Learned estimates of DFT results for real and hypothetical materials (not calculations).

tetragonal AlNi3GaGe3 (space group P-4m2, #115) / ML-PBEsol / total magnetic moment per atom: 0.000 μB per atom
hexagonal Zr6CBi2 (space group P-62m, #189) / ML-r2SCAN / total magnetic moment per atom: 0.000 μB per atom
rhombohedral Bi3SnO6 (space group R3, #146) / ML-r2SCAN / total magnetic moment per atom: 0.000 μB per atom
triclinic Sn7Ge(P2O7)8 (space group P-1, #2) / ML-PBE0 / total magnetic moment per atom: 0.000 μB per atom